Estimated by a model fitted to DFT

We ran estimated r2SCAN+rVV10 on CaF2(111) [Fm-3m] deposited on K2MgH4(001) [I4/mmm] and found that its work of separation is 0.25 J/m².
When Cmcm HfSi2(021) on I4/mmm La2BiO2(101) is calculated with estimated r2SCAN+rVV10, the work of separation is 1.47 J/m².
We ran estimated r2SCAN+rVV10 on Ti2AlC(0001) [P63/mmc] deposited on MgCu2(100) [Fd-3m] and found that its work of separation is 3.38 J/m².
When Fm-3m ThSe(100) on P-3m1 Ta2C(10-10) is calculated with estimated r2SCAN+rVV10, the work of separation is 3.26 J/m².
When HoHg(110) [Pm-3m] deposited on MgB2(10-11) [P6/mmm] is calculated with estimated r2SCAN+rVV10, the work of separation is 2.21 J/m².
We ran estimated r2SCAN+rVV10 on LaOS(201) [Cmce] deposited on KLaS2(10-14) [R-3m] and found that its work of separation is 0.71 J/m².
When Pm-3m Ti3InN(110) on Pm-3m VRh3(110) is calculated with estimated r2SCAN+rVV10, the work of separation is 5.5 J/m².
We ran estimated r2SCAN+rVV10 on Ta2N(11-2-1) [P-31m] deposited on BaAg5(10-10) [P6/mmm] and found that its work of separation is 2.28 J/m².
When Ti3O(0001) [P-31c] deposited on LaGa2(0001) [P6/mmm] is calculated with estimated r2SCAN+rVV10, the work of separation is 3.45 J/m².
When Pm-3n Mo3Si(110) on I4/mcm Fe2B(101) is calculated with estimated r2SCAN+rVV10, the work of separation is 4.85 J/m².
When LaMg2(110) [Fd-3m] deposited on RbMnF3(100) [Pm-3m] is calculated with estimated r2SCAN+rVV10 (remark: this method failed a lab check: work of separation), the work of separation is 1.99 J/m².
We ran estimated r2SCAN+rVV10 on I4/mcm Hf2Si(101) on I4/mcm CoSn2(101) and found that its work of separation is 2.89 J/m².